Approximate values from a learned model for possibly hypothetical materials (not simulated directly)

formula & symmetry & case & theory & remark & result \\
\hline
AgAlGe$_{2}$P$_{4}$ & I-4, no. 82 & - & ML-r²SCANh & - & electronic permittivity 10.4 \\
amorphous Zn0.8Ta0.2O1.3 on Ge & - & - & ML-r²SCAN with hybrid band edges & a learned potential made the glass; this method failed a lab check & electron barrier 0.96 eV \\
InP/In0.625Al0.375As0.875Sb0.125 on InP(001) & - & - & ML-HSE06+SOC & this method failed a lab check & hole barrier from the first layer into the second -0.50 eV \\
Sr2GeO4 & Fddd & C on O's site, in the growth that favours it most & ML-r²SCAN with HSE06 band edges & further charges may be stable & formation energy with Fermi level in mid gap 4.26 eV \\
CoInF$_{6}$ & R-3, no. 148 & - & ML-r²SCAN+U and HSE06 & - & static dielectric constant 6.26 \\
non-crystalline La$_{0.44}$Si$_{0.37}$Mg$_{0.14}$Y$_{0.05}$O$_{1.497}$N$_{0.079}$ & - & - & ML-hybrid DFT (HSE06) & a learned potential made the glass & predicted gap with tail states 4.97 eV \\
I-42d CuGaS2(110) on Pnma CaZrO3(001) & - & - & ML-r²SCAN+rVV10 with HSE06 band edges & - & valence offset (film less substrate) 2.57 eV \\
ZrOSe & Pnma, no. 62 & - & ML-hybrid DFT (HSE06) & - & predicted band gap 2.24 eV \\
Te$_{7}$O$_{6}$F$_{30}$ & R-3, no. 148 & - & ML-r²SCAN and r²SCAN+rVV10 & - & static dielectric constant 4.71 \\
P6$_{3}$/mcm Ta$_{5}$Si$_{3}$(0001) on top of Fm-3m NiO(100) & - & - & ML-r²SCAN+rVV10 & this method failed a lab check & work of separation 2.77 J/m² \\
niobium(V) oxide (Nb$_{2}$O$_{5}$) & C2/c, no. 15 & Ti atom occupying a Nb lattice site (Ti$_\text{Nb}$) & ML-r²SCAN with HSE06 band edges & further charges may be stable & transition level above valence band (0/-1) 1.00 eV \\
film of YAu on AlGaAs$_{2}$(110) & - & - & ML-DFT (r2SCAN) & - & interface energy -0.29 J/m² \\
CsTaSe$_{3}$ & Cmcm, no. 63 & Cs self-interstitial (Cs$_\text{i}$) & ML-hybrid DFT (HSE06) & further charges may be stable & transition level above valence band (+1/0) 0.69 eV \\
Fm-3m Ar(100) on top of C2/c Nb$_{2}$O$_{5}$(111) & - & - & ML-r²SCAN+rVV10 with HSE06 band edges & - & valence offset (film less substrate) -2.83 eV \\
Ac$_{3}$Sc$_{9}$Al$_{3}$GaSe$_{24}$ & P3, no. 143 & - & ML-hybrid DFT (HSE06) & - & predicted band gap 2.22 eV \\
ScInGe2Se3S3 & C2/m & - & ML-r²SCAN+rVV10 & - & mean electron effective mass 0.57 electron masses \\